Machine-learning estimates, not calculations

## film of NaCl (100) on Bi2Te2Se (0001)
ML-predicted r2SCAN+rVV10 results
work of separation: 0.2 J/m²

## film of As2Te3 (001) on Gd2Sn2O7 (110)
ML-predicted r2SCAN+rVV10 results
work of separation: 0.4 J/m²